Machine-learning estimates for real and hypothetical materials (not first-principles results):

Formula & Space group & Theory & Largest atomic moment [μB] \\
\hline
CuHf6Ba4 intermetallic & I4/mmm, No. 139 & ML-r²SCAN & 0.136 \\
Cr2Nb2Ti4N2O13 & P312, No. 149 & ML-r²SCAN & 2.31 \\